| Compound | Space group | Method | Predicted band gap [eV] |
|---|---|---|---|
| TeMoRhPbO9 | C2/c | ML-DFT (r2SCAN) | 0.1 |
| Ta3Ru8Sn5 | Cm | ML-DFT (r2SCAN) | 0.0 |
| La2NiC6 | Amm2 | ML-DFT (r2SCAN) | 0.0 |
| Ca4N2BrF | R-3m | ML-DFT (r2SCAN) | 2.6 |
| MnSbRuO4 | Fddd | ML-DFT (r2SCAN) | 0.0 |
| Mg5Mn9VCo3O28 | R-3m | ML-r2SCAN+U | 1.0 |
| TlBa2O4 | P2/m | ML-r2SCAN+U | 0.8 |
| Al4CrGaNi7Pb5 | R3m | ML-DFT (PBEsol) | 0.0 |
| Li3GdY3BO9 | P-1 | ML-DFT (r2SCAN) | 4.5 |
| Nb4N2AsS | P-6m2 | ML-DFT (r2SCAN) | 0.0 |
| BaZn4InCu2Pd2 | P4/mmm | ML-DFT (r2SCAN) | 0.0 |
| LaGaTe2 | R-3m | ML-DFT (r2SCAN) | 0.6 |